Machine-learning estimates, not calculations

Compound; Theory; Remark; Result
I4/mcm Ta2Si(101) on P63/mmc LaSeF(10-10); ML-r²SCAN+rVV10; this method failed a lab check: work of separation; work of interfacial separation 0.87 J/m²
cubic TiN(100)/monoclinic BaBiO3(010); ML-r²SCAN+rVV10; this method failed a lab check: work of separation; work of interfacial separation 2.9 J/m²
cubic AlP(100)/rhombohedral Ca2PI(10-14); ML-r²SCAN+rVV10; -; work of interfacial separation 1.03 J/m²
tetragonal TiAlN2(001) [rock salt (100)]/hexagonal AuSn(10-10); ML-r²SCAN+rVV10; -; work of interfacial separation 1.5 J/m²
P63/mmc Ti2AlC(0001) on I4/mcm Cr5B3(112); ML-r²SCAN+rVV10; -; work of interfacial separation 5.09 J/m²
Fm-3m LaTe(100) on Fm-3m PbSe(110); ML-r²SCAN+rVV10; this method failed a lab check: work of separation; work of interfacial separation 0.9 J/m²
orthorhombic Sr2Nb2O7(010)/cubic Cu3TaSe4(110); ML-r²SCAN+rVV10; -; work of interfacial separation 0.69 J/m²
TiB(101) (FeB type) with a Ti(0001) overlayer; ML-r²SCAN+rVV10; this method has passed no lab check, and failed one on pairs that react; work of separation (WoS) 5.16 J/m²
D0a Cu3Al(001)/tetragonal Nb5Si3(100); ML-r²SCAN+rVV10; -; work of interfacial separation 3.22 J/m²
tetragonal CoPt(001)/cubic CdTe(100); ML-r²SCAN+rVV10; this method failed a lab check: work of separation; work of interfacial separation 2.03 J/m²
cubic SrTiO3(100)/cubic LaN(100); ML-r²SCAN+rVV10; -; work of interfacial separation 3.36 J/m²
γ-Ni(100)/cubic MgTe2(100); ML-r²SCAN+rVV10; this method failed a lab check: work of separation; work of interfacial separation 1.77 J/m²